Calculated results with some random noise added

compound; symmetry; case; method; remark; result
silicon; -; Se_Si substitution beside Ge replacing a Si atom; approximate HSE06; -; +2/+1 level, VBM-referenced 0.29 eV
hexagonal GaN; -; Sn replacing a Ga atom paired with a N_i interstitial; approximate HSE06; -; +2/+1 level relative to the VBM 1.38 eV
baddeleyite-type HfO2; -; Cu atom at an interstitial site beside a La atom occupying a Hf site; approximate HSE06; -; position of the 0/-2 level above the VBM 4.94 eV
wurtzite AlN; P63mc; Hf on Al's site next to a vacancy of Al; approximate HSE06; -; transition level above valence band (+1/0) 1.01 eV
Hf0.5Zr0.5O2 in hafnia's polar orthorhombic form, with Hf and Zr in alternate (001) planes; -; Sr on Hf's site next to W on Hf's site; approximate HSE06; the host may rearrange around Sr_Hf–W_Hf(+2); thermodynamic +2/0 level above the valence band 1.02 eV
zircon, ZrSiO4; -; F atom occupying an O site next to the Si vacancy; approximate HSE06; F_O–v_Si can rearrange into a lower defect; ε(0/-3) above the valence band maximum 2.23 eV
monoclinic ZrO2; -; one Nb atom in place of a host Zr atom next to a single Ga atom replacing Zr; approximate HSE06; -; transition level above valence band (0/-1) 4.11 eV
β-Ga2O3; -; F occupying one O site adjacent to substitutional N on the O site; approximate HSE06; -; ε(+2/+1) referenced to the valence band edge 0.97 eV
α-Al2O3; -; Hf_Al substitution beside substitutional carbon on the oxygen sublattice; approximate HSE06; -; transition level above valence band (+3/+2) 2.57 eV
bixbyite In2O3; -; carbon atom occupying an oxygen site next to tungsten on the indium site; approximate HSE06; "C_O–W_In(+6) has rearranged away from the named sites; the host may rearrange around C_O–W_In(+6); C_O–W_In(+6) may not be converged; C_O–W_In(+5) has rearranged away from the named sites; the host may rearrange around C_O–W_In(+5); C_O–W_In(+5) may not be converged; a level of C_O–W_In may be missing"; +6/+5 ionization level above the VBM 1.29 eV
4H-SiC; -; Ge_Si substitutional defect adjacent to one Sc atom in place of a host Si atom; approximate HSE06; -; 0/-1 ionization level above the VBM 0.73 eV
InGaZnO4; P2/m; N on O's site next to a vacancy of Ga, an ordered alloy; approximate HSE06; "the host may rearrange around N_O–v_Ga(+1); the host may rearrange around N_O–v_Ga(0)"; transition level above valence band (+1/0) 1.85 eV
alpha-quartz SiO2; P3221; substitutional arsenic on the silicon sublattice next to interstitial oxygen; approximate HSE06; "the host may rearrange around As_Si–O_i(-3); As_Si–O_i(-3) may not be converged"; -1/-3 charge-state transition energy above the VBM 5.79 eV
zinc-blende GaSb; -; complex of a missing Sb atom and a H interstitial; approximate HSE06; "v_Sb–H_i(-1) can rearrange into a lower defect; v_Sb–H_i can rearrange into a lower defect"; thermodynamic 0/-1 level above the valence band 0.47 eV
hexagonal La2O3; P-3m1; Y in place of one La atom; approximate HSE06; a level of Y_La(-1) may be missing; ε(0/-1) referenced to the valence band edge 4.79 eV
hafnon (HfSiO4); -; single O vacancy in the first coordination shell of a vacancy on the O sublattice; approximate HSE06; -; location of ε(0/-2) above the valence band edge 6.26 eV
rutile (TiO2); -; vacant O site; approximate HSE06; sensitive to the host's soft mode; +2/+1 level relative to the VBM 3.2 eV
zinc-blende GaAs; F-43m; single Cu atom replacing Ga immediately neighbouring the B-on-Ga substitution; approximate HSE06; -; E(0/-1) − E_VBM -0.04 eV
wurtzite BeO; -; 1NN complex of the Be monovacancy with a vacant Be site; approximate HSE06; v_Be–v_Be can rearrange into a lower defect; ε(0/-1) − E_V 1.76 eV
wurtzite ZnO; -; Mg replacing a Zn atom next to the Zn vacancy; approximate HSE06; -; transition level above valence band (+1/0) 0.5 eV
zinc-blende ZnTe; -; Cl on Te's site next to a vacancy of Zn; approximate HSE06; -; transition level above valence band (+1/0) 0.43 eV
rhombohedral perovskite LaAlO3; -; Al monovacancy as a nearest neighbour of Mg on the Al sublattice; approximate HSE06; the host may rearrange around Mg_Al–v_Al(0); transition level above valence band (0/-2) 0.89 eV
diamond-cubic Ge; Fd-3m; vacant Ge site directly beside a single In atom replacing Ge; approximate HSE06; -; ε(-2/-3) referenced to the valence band edge 0.42 eV
zinc-blende GaP; F-43m; O_P substitution paired with a V_P vacancy; approximate HSE06; "O_P–v_P(-1) can rearrange into a lower defect; the host may rearrange around O_P–v_P(-1); O_P–v_P(-2) can rearrange into a lower defect; O_P–v_P can rearrange into a lower defect"; location of ε(-1/-2) above the valence band edge 2.41 eV